Calculated results with some random noise added

With approximate hybrid DFT (HSE06), we obtain for the P_C–Sc_Si center in 4H-silicon carbide an association energy (energy released on pairing) for (P_C-Sc_Si)^+ from P_C^+ + Sc_Si^0 of 0.49 eV.
Calculations on the Hf_Al–V_N center in wurtzite aluminum nitride with approximate hybrid DFT (HSE06) yield an association energy (energy released on pairing) for (Hf_Al-V_N)^2- from Hf_Al^0 + V_N^2- of 3.88 eV.